{"compound": "N2S", "space_group": "Fm-3m", "method": "ML-r²SCAN", "estimated least direct gap [eV]": 3.8}
{"compound": "Na2SrCl4", "space_group": "Cmcm", "method": "ML-r2SCAN+rVV10 shifted to the HSE06 gap", "birefringence at 589 nm": 0.018}
{"compound": "Ni2Sn4Os3", "space_group": "Fdd2", "method": "ML-GGA-PBEsol", "volume [Å³ per atom]": 17}
{"compound": "ScAl2N4", "space_group": "R-3m", "method": "ML-r²SCAN", "density [g/cm³]": 3.2}